{"compound": "a-Hf–Ti–Bi–O (19.1 at.% Hf, 10.6 at.% Ti, 4.4 at.% Bi and 65.9 at.% O)", "method": "ML-r2SCAN", "remark": "a learned potential made the glass", "low-frequency dielectric constant": 23.0}
{"compound": "triclinic C₁₂H₁₇PO₃S", "space_group": "P-1", "method": "ML-r2SCAN+rVV10", "hole eff. mass [m_e]": 10.3}